Machine-learning estimates, not calculations

P4/mmm TiAl(101) on F-43m ThNiSn(110) was studied in estimated r2SCAN+rVV10 (remark: this method failed a lab check: work of separation), where its ideal work of separation (W_sep) equals 2.39 J/m².

Within estimated r2SCAN+rVV10, Ni3Sn4(100) [C2/m] on a Nb5N6(10-10) [P63/mcm] substrate is found to have an ideal work of separation (W_sep) of 2.87 J/m².

Pm-3m ScRh3(111) on P-62m Pd2Ge(11-21) was studied in estimated r2SCAN+rVV10, where its ideal work of separation (W_sep) equals 3.61 J/m².

Within estimated r2SCAN+rVV10, NiSi2(110) [Fm-3m] on a Sb2Te(0001) [P-3m1] substrate is found to have an ideal work of separation (W_sep) of 0.69 J/m².

Within estimated r2SCAN+rVV10, Im-3m Mo(100) on I4/mcm Pt3Ge(211) is found to have an ideal work of separation (W_sep) of 4.67 J/m².

Ni2In3(0001) [P-3m1] on a TiTe2(0001) [P-3m1] substrate was studied in estimated r2SCAN+rVV10, where its ideal work of separation (W_sep) equals 0.74 J/m².

I-42m Cu2ZnGeSe4(001) on R-3c AlF3(01-12) was studied in estimated r2SCAN+rVV10, where its ideal work of separation (W_sep) equals 0.21 J/m².

Ni3Si(100) [Pm-3m] on a Na2PtO2(010) [Immm] substrate was studied in estimated r2SCAN+rVV10 (remark: this method failed a lab check: work of separation), where its ideal work of separation (W_sep) equals 1.57 J/m².